Properties predicted by machine learning for possibly hypothetical materials (not calculations):

formula; theory; remark; result
β-(Al0.625Ga0.375)2O3/β-Al1.25In0.25Ga0.5O3 interface, coherently strained to (001)-oriented β-Al0.75Ga1.25O3; an ML model of a dielectric-dependent hybrid + spin-orbit coupling; this method failed a lab check; CBO (β-Al1.25In0.25Ga0.5O3 − β-Al1.25Ga0.75O3) -0.51 eV
β-AlIn0.25Ga0.75O3/β-Al1.25In0.5Ga0.25O3 on β-Al0.75Ga1.25O3(−201); an ML model of a dielectric-dependent hybrid + spin-orbit coupling; this method failed a lab check; CBO (β-Al1.25In0.5Ga0.25O3 − β-AlIn0.25Ga0.75O3) -0.05 eV